Approximate values from a learned model for known or invented materials (not calculations)

Crystal, Symmetry, Functional, Remark, Result
Zr5Ge3C, P63/mcm, ML-r2SCAN, -, E_f -0.93 eV/atom
non-crystalline 47.1Al2O3–52.9WO3 (mol%), -, ML-r2SCAN+rVV10, a learned potential made the glass, elastic modulus 80 GPa